# Learned estimates of DFT results

We ran ML-DD-RSH-CAM on H in an interstitial position (H(i)) in MoO3 [Pnma] (remark: further charges may be stable) and found that its trap level Et − Ev (+/0) is 3.0 eV. When Cc Cu2SiS3(010) on C2/c BiVO4(110) is calculated with ML-r²SCAN+rVV10 with HSE06 band edges, the VBM of the film relative to the substrate is 1.9 eV. We ran ML-r²SCAN+U on CuZr2O5(110) surface [P21] (from the bulk band edges) and found that its ionization potential is 5.9 eV. We ran ML-r2SCAN on the (01-1) surface of Ba2V2O7 [P-1] (from the bulk band edges) and found that its ionization potential is 7.2 eV. We ran ML-r2SCAN on the W3Si–a-Al2O3 interface (remark: a learned potential made the glass) and found that its unrelaxed W_sep is 1.6 J/m². We ran ML-r²SCAN and r²SCAN+rVV10 on Ba2Sr3MgS6 [C2/m] and found that its optical dielectric constant is 4.6. When the TiTe2–1L-MoSi2N4 interface is calculated with ML-r²SCAN+rVV10, the unrelaxed work of adhesion is 0.3 J/m². When Ti4BeB7 [P-6m2] is calculated with ML-PBEsol, the modulus of rigidity is 249 GPa. We ran ML-r2SCAN on the GaTa–a-HfO2 interface, with 7 O/nm² at the interface (remark: a learned potential made the glass) and found that its unrelaxed W_sep is 2.8 J/m². We ran ML-r2SCAN on ZrScO(110) surface [F-43m] and found that its γ_surf is 1.4 J/m². We ran ML-r2SCAN on PdPt4Cu4 [Pc] and found that its modulus of rigidity is 64 GPa. When TlBeBr3 [C2/m] is calculated with ML-HSE06, the estimated energy gap is 4.6 eV. We ran ML-r2SCAN on a neutral O vacancy defect (VO) in Co3Zn2O8 [C2/m] (O-rich growth conditions) and found that its formation energy E_f is 1.9 eV. When CuMgO2 [R-3m] is calculated with ML-r²SCAN+U+rVV10, the incompressibility is 161 GPa. When Li6LaNp2InO10 [P1] is calculated with ML-r2SCAN, the E_form is -2.7 eV per atom. When Sc4Ir2In5 [Pbam] is calculated with ML-r2SCAN, the unscreened plasma frequency is 3.3 eV. When Pd(001) in contact with Ti-terminated Ti2SnC(0001) (211 MAX structure) is calculated with ML-r²SCAN+rVV10 (remark: this method failed a lab check), the work of separation (WoS) is 5.8 J/m². We ran ML-PBEsol on Zr3Ir3GaGe2(20-21) surface [P-62m] and found that its WF is 4.3 eV. We ran ML-r2SCAN on a neutral O vacancy defect (VO) in Sr4CuFe3O12 [Im-3m] (O-rich growth conditions) and found that its formation energy E_f is 0.3 eV. When a film of Li(110) on cubic ZrO2(110) is calculated with ML-r²SCAN+rVV10 (remark: this method failed a lab check), the work of interfacial separation is 1.6 J/m². We ran ML-r2SCAN on Na2Ca2Si5O13 [P-1] and found that its direction-averaged phonon thermal conductivity of the isotopically pure crystal at 300 K from the Boltzmann transport equation with r2SCAN is 1.8 W/m·K. We ran ML-HSE06 on Sr3Ta2O8(0001) surface [R-3m] (from the bulk band edges) and found that its ionization potential is 5.3 eV. We ran ML-r2SCAN on AlN(0001) contacted by VIr and found that its interface energy is 2.2 J/m². We ran ML-r²SCAN+rVV10 on B12H10O16Y2 [P-1] and found that its estimated energy gap is 5.8 eV. When a neutral Mn vacancy in MnIrAl2 [R-3m] (Mn-rich) is calculated with ML-r2SCAN, the formation energy E_f is 0.3 eV. When CaMnCl4 [P2/c] is calculated with ML-r²SCAN+U+rVV10, the estimated energy gap is 4.7 eV. When the (211) surface of MgBe [Pm-3m] is calculated with ML-r2SCAN, the γ_surf is 0.8 J/m². When Hf7GaTe4O24 [P-1] is calculated with ML-HSE06, the estimated energy gap is 1.4 eV. When melt-quenched amorphous Ti0.89Y0.11O1.94 is calculated with ML-r²SCAN+rVV10 (remark: a learned potential made the glass), the dens. is 4.1 g/cc. We ran an ML model of a learned potential on melt-quenched amorphous Ga0.35Ge0.24Si0.06Te0.35 and found that its dens. is 5.0 g/cc. When Sc2NbGe2(221) surface [P4/mbm] is calculated with ML-r2SCAN, the γ_surf is 1.7 J/m². When Bi2SnSe4(0001) surface [R-3m] is calculated with ML-r2SCAN, the ionization potential is 5.9 eV.